{"formula": "GdFe4CoGeRh3", "sg": "#194", "xc": "ML-DFT-r2SCAN", "elastic modulus c13 [GPa]": 109}
{"formula": "Co2Rh2Dy", "sg": "#139", "xc": "ML-DFT-r2SCAN", "elastic modulus c13 [GPa]": 130}
{"formula": "Pd9NbY2", "sg": "#123", "xc": "ML-DFT-r2SCAN", "elastic modulus c13 [GPa]": 115}
{"formula": "La2Sr3Pd2", "sg": "C2/m", "xc": "ML-DFT-r2SCAN", "elastic modulus c13 [GPa]": 15}
{"formula": "InAg2O4", "sg": "#160", "xc": "ML-DFT-r2SCAN", "elastic modulus c13 [GPa]": 94}
{"formula": "Bi4NbSc5La3As3", "sg": "#115", "xc": "ML-r2SCAN+rVV10", "elastic modulus c13 [GPa]": 43}
{"formula": "Na10Se3ClO3", "sg": "#44", "xc": "ML-DFT-r2SCAN", "elastic modulus c13 [GPa]": 19}
{"formula": "Rh2ThSi2", "sg": "#139", "xc": "ML-DFT-r2SCAN", "elastic modulus c13 [GPa]": 126}